amorphous 69HfO2-17Ta2O5-14SiO2 (mol%) | ML-r2SCAN+rVV10 (remark: a learned potential made the glass) | Young's modulus: 118 GPa
CsKCeF6 in P-31c | ML-r²SCAN | hole mass: 24.5 m_e
orthorhombic GeS(100) on a tetragonal CuInS2(110) substrate | ML-r2SCAN+rVV10 (remark: this method failed a lab check) | work of separation: 0.40 J/m²
CaLaZnNbO6 in P1, #1, at 300 K | ML-r²SCAN | isotopically pure lattice thermal conductivity: 2.59 W/(m K)